Compound	Theory	Remark	Result
RbLaO2(10-14)/InSe(0001) [P63/mmc] heterojunction	ML-r2SCAN+rVV10 with HSE06 band edges	-	VBM of RbLaO2 relative to InSe 0.49 eV
Nb2Se(001) on a SrMg2Bi2(0001) substrate	ML-r2SCAN+rVV10 with HSE06 band edges	this method failed a lab check	barrier height ΦBn 0.73 eV